Surrogate-model predictions

1. tetragonal TaAs (001) covered by hexagonal TiB<sub>2</sub> (10-12): ML-estimated r2SCAN+rVV10 interfacial work of separation 4.14 J/m^2
2. tetragonal LaOF (001) covered by cubic Li<sub>3</sub>NbO<sub>4</sub> (110): ML-estimated r2SCAN+rVV10 interfacial work of separation 1.17 J/m^2
3. orthorhombic IrGe (001) covered by W (100) [Pm-3n]: ML-estimated r2SCAN+rVV10 interfacial work of separation 4.36 J/m^2
4. hexagonal Zr<sub>5</sub>Al<sub>3</sub>C (10-10) covered by tetragonal V<sub>3</sub>B<sub>2</sub> (201): ML-estimated r2SCAN+rVV10 interfacial work of separation 4.05 J/m^2
5. P6/mmm BaAg5(0001) on R-3m Ba3V2O8(0001): ML-estimated r2SCAN+rVV10 (remark: this method failed a lab check: work of separation) interfacial work of separation 0.96 J/m^2
6. P6/mmm YB2(10-11) on Pnma Sr2Si(001): ML-estimated r2SCAN+rVV10 (remark: this method failed a lab check: work of separation) interfacial work of separation 1.28 J/m^2
7. hexagonal Zr<sub>3</sub>Al<sub>3</sub>C<sub>5</sub> (0001) covered by rhombohedral Pt<sub>3</sub>Te<sub>4</sub> (0001): ML-estimated r2SCAN+rVV10 interfacial work of separation 1.47 J/m^2
8. trigonal CaIr<sub>2</sub>P<sub>2</sub> (10-10) covered by tetragonal AgAlTe<sub>2</sub> (101): ML-estimated r2SCAN+rVV10 interfacial work of separation 1.14 J/m^2
9. W (110) [Im-3m] covered by hexagonal AlB<sub>2</sub> (10-12): ML-estimated r2SCAN+rVV10 interfacial work of separation 4.08 J/m^2
10. tetragonal WSi<sub>2</sub> (101) covered by cubic PmPo (100): ML-estimated r2SCAN+rVV10 interfacial work of separation 1.59 J/m^2
11. cubic ZrO<sub>2</sub> (111) covered by hexagonal MoTe<sub>2</sub> (0001): ML-estimated r2SCAN+rVV10 interfacial work of separation 0.47 J/m^2
12. orthorhombic TiGe<sub>2</sub> (001) covered by tetragonal In (101): ML-estimated r2SCAN+rVV10 interfacial work of separation 1.41 J/m^2
13. Pnma Na2S5(001) on Fd-3m La2Sn2O7(100): ML-estimated r2SCAN+rVV10 interfacial work of separation 1.05 J/m^2
14. tetragonal SrAu<sub>2</sub>O<sub>4</sub> (110) covered by orthorhombic TaNi<sub>3</sub> (001): ML-estimated r2SCAN+rVV10 (remark: this method failed a lab check: work of separation) interfacial work of separation 3.85 J/m^2
15. cubic Fe (111) covered by orthorhombic Fe<sub>3</sub>Al<sub>2</sub>Si<sub>4</sub> (010): ML-estimated r2SCAN+rVV10 interfacial work of separation 4.43 J/m^2
16. cubic MgAu (110) covered by cubic Mo (100): ML-estimated r2SCAN+rVV10 interfacial work of separation 2.83 J/m^2
17. I41/a CaZnF4(001) on Fd-3m MgSc2S4(100): ML-estimated r2SCAN+rVV10 interfacial work of separation 1.27 J/m^2
18. tetragonal CdSnP<sub>2</sub> (110) covered by orthorhombic Sc<sub>2</sub>Te<sub>3</sub> (001): ML-estimated r2SCAN+rVV10 interfacial work of separation 1.01 J/m^2
19. tetragonal PbTiO<sub>3</sub> (100) covered by tetragonal Rb<sub>2</sub>CaH<sub>4</sub> (001): ML-estimated r2SCAN+rVV10 interfacial work of separation 0.55 J/m^2
20. P63/mmc Co(0001) on Fm-3m YH2(111): ML-estimated r2SCAN+rVV10 interfacial work of separation 2.4 J/m^2
21. cubic ZrMo<sub>2</sub> (111) covered by hexagonal Nb<sub>2</sub>AlC (0001): ML-estimated r2SCAN+rVV10 interfacial work of separation 5.94 J/m^2
22. cubic InP (100) covered by cubic FeRh (100): ML-estimated r2SCAN+rVV10 (remark: this method failed a lab check: work of separation) interfacial work of separation 2.81 J/m^2
23. cubic LiCl (100) covered by cubic YZn (100): ML-estimated r2SCAN+rVV10 (remark: this method failed a lab check: work of separation) interfacial work of separation 0.81 J/m^2
24. F-43m CdS(111)A on P-3m1 BaMg2Bi2(0001): ML-estimated r2SCAN+rVV10 interfacial work of separation 0.92 J/m^2